Q: What does ML-r2SCAN+U give for YMnPO6 [Cmc2_1]?
A: The bulk over shear modulus is 2.14.

Q: What does ML-r2SCAN shifted to the HSE06 gap give for Ba2La2CuPdO8 [Pnma]?
A: The Abbe number is 7.8.

Task: estimate the ML-r2SCAN+U+rVV10 result for AgMnCl4 [C2/c].
Answer: electron density of states mass 5.8 m_e

Task: estimate the ML-r2SCAN result for Cr5C2 [C2/c].
Answer: longitudinal sound speed 7.09 km/s

Q: What does ML-r2SCAN + SOC give for CaMg4F10 [I4/mmm]?
A: The valence spin splitting is 0.00 meV.

Task: estimate the ML-r2SCAN+rVV10 result for Rb2Fr2Pt5O12 [P-3].
Answer: net magnetic moment 0.000 μB/atom

Q: What does ML-r2SCAN give for YGeS3 [P2_1/c]?
A: The hole polaron binding is 59 meV.

Q: What does ML-r2SCAN+rVV10 and r2SCAN give for Y(OH)2F [P2_1/m]?
A: The mean longitudinal polar phonon is 61.9 meV.

Q: What does ML-r2SCAN give for In7Ca [Fm-3m]?
A: The cohesive energy with spin-orbit coupling is 2.39 eV/atom.

Q: What does ML-r2SCAN give for Sr2Hf3Mg6Ge2N12 [P-1]?
A: The distance to the next conduction band is 0.34 eV.

Q: What does ML-r2SCAN give for NaO2 [Pbca]?
A: The gap slope with pressure is -16 meV/GPa.

Task: estimate the ML-r2SCAN result for NdRuSi2 [P2_1/m].
Answer: permittivity at 633 nm (ε2) 14.8